LaTaO4 (001) on a TiAl3 (112) substrate; ML-r²SCAN+rVV10 (remark: this method failed a lab check); work per unit area to separate the interface into two free surfaces: 1.37 J m-2
Cu3VS4 (110) on a GaAs (110) substrate, fit 3; ML-r²SCAN+rVV10 (remark: this method failed a lab check); work per unit area to separate the interface into two free surfaces: 0.79 J m-2
Cs2S3 (010) on a KNbO3 (010) substrate; ML-r²SCAN+rVV10 (remark: this method failed a lab check); work per unit area to separate the interface into two free surfaces: 0.48 J m-2
CaCd2As2 (0001) on a NiTiO3 (0001) substrate; ML-r²SCAN+rVV10 (remark: this method failed a lab check); work per unit area to separate the interface into two free surfaces: 1.16 J m-2
CoSi (100) on an AlP (100) substrate; ML-r²SCAN+rVV10 (remark: this method failed a lab check); work per unit area to separate the interface into two free surfaces: 2.19 J m-2
Cu (111) on a Ti2GaC (0001) substrate; ML-r²SCAN+rVV10 (remark: this method failed a lab check); work per unit area to separate the interface into two free surfaces: 4.29 J m-2
Ni3P (110) on an Ac (100) substrate; ML-r²SCAN+rVV10 (remark: this method failed a lab check); work per unit area to separate the interface into two free surfaces: 2.55 J m-2
Mg3P2 (110) on a Li2S (110) substrate; ML-r²SCAN+rVV10 (remark: this method failed a lab check); work per unit area to separate the interface into two free surfaces: 1.22 J m-2
NaBr (100) on a ZrSiSe (001) substrate; ML-r²SCAN+rVV10 (remark: this method failed a lab check); work per unit area to separate the interface into two free surfaces: 0.28 J m-2
C2/c Cu6Sn5(001) on Fm-3m Li3Sb(110); ML-r²SCAN+rVV10 (remark: this method failed a lab check); work per unit area to separate the interface into two free surfaces: 1.13 J m-2
SrNb4O6 (001) on a cubic TaN (100) substrate, fit 2; ML-r²SCAN+rVV10 (remark: this method failed a lab check); work per unit area to separate the interface into two free surfaces: 1.55 J m-2
Pnma GeSe(001) on I-42m Ag2ZnSnS4(001); ML-r²SCAN+rVV10 (remark: this method failed a lab check); work per unit area to separate the interface into two free surfaces: 0.43 J m-2
tetragonal HfO2 (001) on a LaH2 (110) substrate; ML-r²SCAN+rVV10 (remark: this method failed a lab check); work per unit area to separate the interface into two free surfaces: 1.45 J m-2
CuAl (11-2) on a ScAlN2 (110) [wurtzite (10-10)] substrate, fit 2; ML-r²SCAN+rVV10 (remark: this method failed a lab check); work per unit area to separate the interface into two free surfaces: 2.09 J m-2
NaF (100) on a Na (100) substrate; ML-r²SCAN+rVV10 (remark: this method failed a lab check); work per unit area to separate the interface into two free surfaces: 0.26 J m-2
YB12 (111) on a ZnTe (100) substrate, fit 2; ML-r²SCAN+rVV10 (remark: this method failed a lab check); work per unit area to separate the interface into two free surfaces: 1.28 J m-2
Fm-3m TiN(100) on F-43m TaRuSb(110); ML-r²SCAN+rVV10 (remark: this method failed a lab check); work per unit area to separate the interface into two free surfaces: 1.91 J m-2
PdCoO2 (0001) on a SrV2O6 (100) substrate; ML-r²SCAN+rVV10 (remark: this method failed a lab check); work per unit area to separate the interface into two free surfaces: 1.49 J m-2
Ti5Al2C3 (0001) on a MoSe2 (0001) substrate; ML-r²SCAN+rVV10 (remark: this method failed a lab check); work per unit area to separate the interface into two free surfaces: 2.04 J m-2
RbCl (110) on a Na3OCl (100) substrate; ML-r²SCAN+rVV10 (remark: this method failed a lab check); work per unit area to separate the interface into two free surfaces: 0.46 J m-2
Pm-3n W(100) on F-43m InP(100); ML-r²SCAN+rVV10 (remark: this method failed a lab check); work per unit area to separate the interface into two free surfaces: 3.86 J m-2
CaF2 (111) on a Sr3Sn2O7 (100) substrate; ML-r²SCAN+rVV10 (remark: this method failed a lab check); work per unit area to separate the interface into two free surfaces: 0.56 J m-2
Pt3Si (11-1) on a Ca4Sb2O (001) substrate; ML-r²SCAN+rVV10 (remark: this method failed a lab check); work per unit area to separate the interface into two free surfaces: 1.69 J m-2
I-42d AgInS2(101) on P-3m1 La2O2S(0001); ML-r²SCAN+rVV10 (remark: this method failed a lab check); work per unit area to separate the interface into two free surfaces: 0.68 J m-2